Estimates for ideal, clean interfaces

ML-r2SCAN+rVV10 gives RbCl (100) covered by ZnO (10-10) a work of separation (WoS) of 0.45 J/m2.
ML-r2SCAN+rVV10 gives tetragonal HfO2 (100) covered by Ni2Si (001) (remark: this method failed a lab check: work of separation) a work of separation (WoS) of 2.47 J/m2.
ML-r2SCAN+rVV10 predicts that VRh3 (100) covered by Ti2C (100) has a work of separation (WoS) of 4.42 J/m2.
ML-r2SCAN+rVV10 gives I4/mmm Y2BiO2(001) on Pm-3m RuAl(100) a work of separation (WoS) of 3.28 J/m2.
ML-r2SCAN+rVV10 predicts that RbDyS2 (0001) covered by SrY2O4 (100) has a work of separation (WoS) of 0.66 J/m2.
ML-r2SCAN+rVV10 gives NdPO4 (001) covered by TiN (100) (remark: this method failed a lab check: work of separation) a work of separation (WoS) of 1.23 J/m2.
ML-r2SCAN+rVV10 gives P63/mcm Zr5Si3(10-10) on I4/mcm Mo5Si3(110) a work of separation (WoS) of 3.98 J/m2.
ML-r2SCAN+rVV10 gives La2O2Se (01-11) covered by PtSe2 (0001) (remark: this method failed a lab check: work of separation) a work of separation (WoS) of 0.43 J/m2.